ML-r2SCAN+rVV10 predicts that a CuAu (101)/MoB2 (01−12) stack (remark: this method failed a lab check) has a work of separation (WoS) of 2.92 J m⁻².